Surrogate-model predictions

We ran estimated r2SCAN+rVV10 on a film of CrO2 (110) on Fe3C (010) and found that its work of separation is 2.78 J/m².
We ran estimated r2SCAN+rVV10 on Pm-3m ZrRh3(110) on C2/m Pt3Si(10-1) and found that its work of separation is 4.7 J/m².